ML estimates for materials that may not exist (not simulated directly):

When amorphous Ba0.58Sb0.25Se0.17 is calculated with ML-r²SCAN+rVV10 (remark: a learned potential made the glass), the energy of formation ΔE_f is -1.26 eV atom⁻¹.